ML estimates for real and hypothetical materials:

Crystal; Symmetry; Functional; ΔE to next VB (same spin) [eV]
CrBrF6; P2_1; ML-r2SCAN+rVV10; 0.007
U2CuNiO8; R-3m; ML-r2SCAN; 0.135
Cs4PuZrBr5Cl7; P-1; ML-r2SCAN+rVV10; 0.030
Ba2BeReO6; R-3; ML-r2SCAN; 2.084
Y2NiTiO6; P21/c; ML-r2SCAN+U; 0.000
Ba2NbMoO6; P2_1/c; ML-r2SCAN+U; 0.077
CsSnVCl6; P312; ML-r2SCAN+U+rVV10; 0.279
Rb4FeTe4; P4_2/nmc; ML-r2SCAN+rVV10; 0.000
Tl2Cu2NiF6; C2/m; ML-r2SCAN+U; 0.021
KMo3S4(PS4)3; P-1; ML-r2SCAN+U; 0.009
Cu2TiInS4; I-42m; ML-r2SCAN; 0.204
CdPuH2Cl8; P-1; ML-r2SCAN+rVV10; 0.094
GeCrSnO6; P4_2nm; ML-r2SCAN; 0.014
K2NaPuAgO4; C2/c; ML-r2SCAN; 0.052
KMnScPo3; P-3; ML-r2SCAN+rVV10; 0.015
Tl3Cr(O2)4; I-42m; ML-r2SCAN; 0.051
Mn2FeHg2F14; P-1; ML-r2SCAN+U; 0.356
BaSmCo4O7; Cmc2_1; ML-r2SCAN+U; 0.003
Ho3NiAlO7; P63; ML-r2SCAN; 0.003
CaLaCoSnS6; P1; ML-r2SCAN+U; 0.046
BaLuCo4O7; Pna2_1; ML-r2SCAN+U; 0.000
C11H15LiV3O5; P-1; ML-r2SCAN+rVV10; 0.062
CuSO3; Pnma; ML-r2SCAN; 0.004
KCeP4O12; P2_1; ML-r2SCAN+U; 0.000
Na3Co3MnO8; R-3m; ML-r2SCAN+U; 0.007
Cd2MgPuO6; R3; ML-r2SCAN; 0.710
CdNiSnO4; Imma; ML-r2SCAN+U; 0.106
C10H12Cl4CoN2; P-1; ML-r2SCAN+rVV10; 0.023
Rb10Sr2NbFe7O18; P-1; ML-r2SCAN+rVV10; 0.025
KPuCdCl6; P-31c; ML-r2SCAN+U+rVV10; 0.000
C13H14Ni; R3; ML-r2SCAN+rVV10; 0.079
SrMnCl5; Cc; ML-r2SCAN+U+rVV10; 0.014